Machine-learning estimates, not calculations

Crystal	System	Functional	Migration barrier [eV]
bulk 2H-WSe2	Sb hopping between interstitial positions, charge state -1	ML-predicted HSE	1.15